Values estimated by a neural network for known or invented materials (not first-principles results):

| crystal | symmetry | case | theory | result |
|---|---|---|---|---|
| In2Au2I7Br | I-4 | - | ML-r2SCAN+rVV10 | hole DOS effective mass 3.0 m_e |
| AgAsP2Se6 | R-3 | - | ML-DFT (r2SCAN) | non-SOC r2SCAN band gap 1.4 eV |
| Ca₂Te₃Zn | Cc, no. 9 | neutral vacant Te site (Va_Te) | ML-r2SCAN+rVV10 | change in net magnetic moment per vacancy 0.00 Bohr magnetons |
| C₁₀H₁₀N₂O₂S | Cc, no. 9 | - | ML-r2SCAN+rVV10 shifted to the HSE06 gap | direct absorption onset at α = 1 μm⁻¹ 4.2 eV |
| GdAlGa2O6 | R32 | - | ML-r2SCAN shifted to the HSE06 gap | direct optical absorption coefficient α at λ = 589 nm 0 per μm |
| Co₂Cu₁₀Y | Fmmm, no. 69 | - | ML-DFT (r2SCAN) | absorptive part of the interband relative permittivity at 0.75 eV 67 |
| Fe2Zn5Pt | Pbam | - | ML-DFT (r2SCAN) | DOS at EF with SOC 0.39 per eV per atom |
| Cu₃I₃Sn₂Sr₄ | P2/c, no. 13 | - | ML-r2SCAN+rVV10 | predicted smallest direct band-gap energy Eg,dir 0.5 eV |